| formula | space group | method | result |
|---|---|---|---|
| VN(100) contact to PtSe2 monolayer | - | ML-r2SCAN+rVV10 | unrelaxed work of separation 0.81 J/m² |
| Ti3GaBi5O15 | Cm | ML-r2SCAN+U | hole mass 2.24 m_e |